Estimates from a network trained on simulations (not simulated directly)

We ran ML-r2SCAN with HSE06's shift on amorphous Cu45Nb38Zr17 oxide (remark: a learned potential made the glass; this method failed a lab check) and found that its estimated Tauc optical gap is 3.90 eV.